Learned estimates of DFT results:

- CuGa3O5 in C2/m: ML-r2SCAN+U electron band mass 0.4 mₑ
- P18H18OSi in P21: ML-r2SCAN+rVV10 electron band mass 3 mₑ
- Cs4H2BrCl in P21/m: ML-r2SCAN+rVV10 electron band mass 0.6 mₑ
- BaSrHfS4 in I4mm: ML-r2SCAN+rVV10 electron band mass 0.3 mₑ
- AgV3O8 in P-3m1: ML-r²SCAN electron band mass 1.7 mₑ
- Ag2Be17S18 in P-421m: ML-r²SCAN electron band mass 0.6 mₑ
- AgFeAs2O7 in C2: ML-r2SCAN+U electron band mass 14 mₑ
- Si9GePb21O41 in P21212: ML-r²SCAN electron band mass 0.8 mₑ
- CaHf2O6 in Immm: ML-r2SCAN+U electron band mass 1.0 mₑ
- Ca2ZnCoO2Se2 in P3m1: ML-r²SCAN electron band mass 8 mₑ
- ZnBe3Se4 in P63mc: ML-r2SCAN+rVV10 electron band mass 0.4 mₑ
- LiPb2Cl5 in I4/mcm: ML-r2SCAN+rVV10 electron band mass 0.7 mₑ
- RbK4GaO4 in Pbca: ML-r²SCAN electron band mass 0.4 mₑ
- C7H5BiN4 in P21/c: ML-r2SCAN+rVV10 electron band mass 2.7 mₑ
- As9H16C9SeSO6 in P63: ML-r2SCAN+rVV10 electron band mass 3 mₑ
- SrInBi in R3: ML-HSE06+SOC electron band mass 0.3 mₑ